Cu4MgO5 (I4/m) was studied in ML-r²SCAN, where its ρ$_{calc}$ equals 6.1 g/cc.